Learned estimates of DFT results for real and hypothetical materials (not calculations):

formula & space group & case & theory & result \\
\hline
La-Mg-Cu-Au compound LaMgCuAu & F-43m & - & ML-r²SCAN & unscreened plasma frequency 5.1 eV \\
NaNbO3 (sodium niobium oxide) & R-3c & (10-14) face, from the bulk band edges & ML-r²SCAN & valence band maximum below the vacuum level 7.3 eV \\